Predictions of a model fitted to DFT for materials that may not exist (not first-principles results)

According to ML-r2SCAN meta-GGA, Ti3Au4Sb4 (I-42m, No. 121) has an estimated smallest direct gap including spin–orbit coupling (SOC) of 0.72 eV.

At the ML-r2SCAN meta-GGA level, ScAcO4 (I4_1/a, No. 88) shows an estimated smallest direct gap including spin–orbit coupling (SOC) of 3.87 eV.

At the ML-r²SCAN+rVV10 level, Cs2Na2HgSb2 (R-3m) shows an estimated smallest direct gap including spin–orbit coupling (SOC) of 1.10 eV.

At the ML-r2SCAN meta-GGA level, CaPb(VO4)2 (C2/m, No. 12) shows an estimated smallest direct gap including spin–orbit coupling (SOC) of 2.61 eV.

According to ML-r²SCAN+rVV10, K5SrNpSc2TlSe10 (P-1) has an estimated smallest direct gap including spin–orbit coupling (SOC) of 0.60 eV.

At the ML-HSE06 hybrid DFT level, Rb2CsPaSe4 (P2/m, No. 10) shows an estimated smallest direct gap including spin–orbit coupling (SOC) of 2.05 eV.

According to ML-HSE06 hybrid DFT, Rb2Sc2ZrS6 (C2/m, No. 12) has an estimated smallest direct gap including spin–orbit coupling (SOC) of 3.07 eV.

At the ML-HSE06 hybrid DFT level, HfScZnIn3S9 (Pc, No. 7) shows an estimated smallest direct gap including spin–orbit coupling (SOC) of 2.44 eV.

At the ML-HSE06 hybrid DFT level, C8H18Cl4N2O4Cu (P21/c) shows an estimated smallest direct gap including spin–orbit coupling (SOC) of 3.19 eV.

At the ML-GW (G0W0@r²SCAN) level, Lu2Al4O9 (P-3c1, No. 165) shows an estimated smallest direct gap including spin–orbit coupling (SOC) of 7.80 eV.

At the ML-HSE06 hybrid DFT level, CsPdH (Cmcm, No. 63) shows an estimated smallest direct gap including spin–orbit coupling (SOC) of 1.97 eV.

At the ML-HSE06 hybrid DFT level, BiSb3Te3Se3 (Cm) shows an estimated smallest direct gap including spin–orbit coupling (SOC) of 0.17 eV.

At the ML-r²SCAN+rVV10 level, GdGaSe3 (P2/m) shows an estimated smallest direct gap including spin–orbit coupling (SOC) of 1.33 eV.

According to ML-HSE06 hybrid DFT, LiRaSbCl6 (P312, No. 149) has an estimated smallest direct gap including spin–orbit coupling (SOC) of 3.84 eV.

According to ML-r2SCAN meta-GGA, Li2SnO3 (C2/c, No. 15) has an estimated smallest direct gap including spin–orbit coupling (SOC) of 4.15 eV.

According to ML-HSE06 hybrid DFT, Cs2CeAc2S6 (C2/m, No. 12) has an estimated smallest direct gap including spin–orbit coupling (SOC) of 2.44 eV.